Machine-learning estimates for materials that may not exist (not simulated directly).

| Crystal | Space group | System | Theory | Remark | Result |
|---|---|---|---|---|---|
| amorphous Sb52Se43Te5 | - | - | ML-r²SCAN | a learned potential made the glass | static relative permittivity 35 |
| Sr$_{3}$Ni$_{2}$P$_{3}$ | Cmcm, orthorhombic | - | ML-r²SCAN | - | B$_{0}$ 65 GPa |
| Ba$_{2}$SbO$_{2}$SBr | P2$_{1}$/m, monoclinic | - | ML-DD-r²SCANH with spin-orbit coupling | - | predicted electronic band gap 4.6 eV |
| Hf$_{3}$Rh$_{5}$ contact on GaAs(110) | - | - | ML-r²SCAN | - | interface energy 0.8 J/m2 |
| MgRhCuAg | F$\bar{4}$3m, cubic | - | ML-r²SCAN | - | predicted electronic band gap 0.0 eV |
| AgTaMo2S6 | Cmc21 | (021) surface plane | ML-r²SCAN+rVV10 | - | ionization potential (IP) 5.1 eV |
| Sr5Ga10Sb4N6 | P2/m | - | ML-r²SCAN | - | κ$_{L}$ (avg., isotopically pure, 300 K, r2SCAN-BTE) 3 W m-1 K-1 |
| Ca$_{6}$As$_{3}$P(010) surface | P2$_{1}$/c, monoclinic | from the bulk band edges | ML-HSE06 | - | ionization potential (IP) 3.6 eV |
| CaNi$_{2}$Sb$_{2}$ | R$\bar{3}$m, rhombohedral | - | ML-r²SCAN | - | B$_{0}$ 71 GPa |
| orthorhombic perovskite ZnGeO$_{3}$ | - | neutral vacancy on the Zn sublattice, zinc chemical potential at its upper limit | ML-r²SCAN | - | formation energy E$_{f}$ 6.3 eV |
| Mn$_{3}$VSb$_{2}$(PO$_{4}$)$_{6}$(21$\bar{3}$1) surface | R3, rhombohedral | from the bulk band edges | ML-r²SCAN+U | - | ionization potential (IP) 7.0 eV |
| Ti$_{3}$Co$_{2}$Sn$_{3}$ | Cmcm, orthorhombic | - | ML-r²SCAN | - | predicted electronic band gap 0.0 eV |
| Na$_{7}$Fe$_{5}$S$_{10}$ | C2/c, monoclinic | - | ML-HSE06 | - | predicted electronic band gap 1.9 eV |
| MgZr12Al3 | P4/mmm | - | ML-r²SCAN | - | enthalpy of formation -0.2 eV per atom |
| LaGeBO5 | P31 | Co on Ge's site | ML-HSE06 | further charges may be stable | trap level E$_{t}$ − E$_{v}$ (+/0) 0.5 eV |
| glassy SiAsSbTeSe (atomic ratio Si:As:Sb:Te:Se = 10:42:27:7:14) | - | - | an ML model of a learned potential | - | mass density 5.0 g cm⁻³ |
| Hf3Ag2Hg3Ir | P-6 | - | ML-r²SCAN | - | enthalpy of formation -0.2 eV per atom |
| SnTiO4 | Cmc21 | - | ML-r²SCAN | - | B$_{0}$ 165 GPa |
| SrMgIn$_{2}$O$_{5}$ | Pnnm, orthorhombic | - | ML-r²SCAN | - | electron effective mass 0.3 m₀ |
| CuFeO$_{3}$ | R$\bar{3}$, rhombohedral | Cu vacancy diffusion, ion charge: 1, path: the easiest | ML-HSE06 on a learned potential's paths | - | migration barrier 1.5 eV |
| Sr$_{3}$MgPt$_{8}$ | R3m, rhombohedral | - | ML-r²SCAN | - | predicted electronic band gap 0.0 eV |
| K$_{3}$Sc(PO$_{4}$)$_{2}$ | P2$_{1}$/m, monoclinic | - | ML-r²SCAN | - | enthalpy of formation -2.8 eV per atom |
| PbTiO$_{3}$(100) [P4mm] on CaTiO$_{3}$(001) [Pnma] | - | - | ML-r²SCAN+rVV10 with HSE06 band edges | - | valence-band edge of PbTiO$_{3}$ above that of CaTiO$_{3}$ 1.2 eV |
| struvite (NH$_{4}$MgPO$_{4}$·6H$_{2}$O) | - | vacancy on the N sublattice | ML-r²SCAN+rVV10 with HSE06 band edges | further charges may be stable | trap level E$_{t}$ − E$_{v}$ (+/0) 2.8 eV |
| Ta$_{6}$PtMn(100) surface | Pm$\bar{3}$, cubic | - | ML-r²SCAN | - | work function 4.2 eV |
| La7ZnPt5Au4 | Cmmm | - | ML-r²SCAN | - | predicted electronic band gap 0.0 eV |
| amorphous Ge25Sb26Se43Te6 | - | - | ML-r²SCAN+D3 | a learned potential made the glass | predicted gap without tail states 1.3 eV |
| Ba3Ni2O6 | R-3c | (11-20) surface, from the bulk band edges | ML-r²SCAN+U | - | ionization potential (IP) 3.1 eV |
| RbBr(100) [Fm$\bar{3}$m] on a KMgF$_{3}$(100) [Pm$\bar{3}$m] substrate | - | - | ML-r²SCAN+rVV10 | this method failed a lab check | work of interfacial separation 0.4 J/m2 |
| Ba$_{0.5}$Ca$_{0.5}$HfO$_{3}$–BaSnO$_{3}$ heterointerface on a (001) SrZr$_{0.5}$Hf$_{0.5}$O$_{3}$ substrate | - | - | an ML model of a dielectric-dependent hybrid+SOC | this method failed a lab check | valence-band edge of Ba$_{0.5}$Ca$_{0.5}$HfO$_{3}$ above that of BaSnO$_{3}$ 0.0 eV |
| HfSnO$_{4}$ | Cmm2, orthorhombic | - | ML-r²SCAN | - | static dielectric constant ε$_{0}$ 16 |
| In$_{3}$Sn$_{3}$Mo$_{4}$O$_{21}$ | P4$_{2}$nm, tetragonal | - | ML-r²SCAN+U | - | effective mass (holes) 7 m₀ |